Machine-learning estimates.

| compound | method | remark | work of separation [J/m²] |
|---|---|---|---|
| Na(110) deposited on ZrO$_2$(110) (polar orthorhombic hafnia structure) | ML-r2SCAN+rVV10 | this method failed a lab check | 1.0 |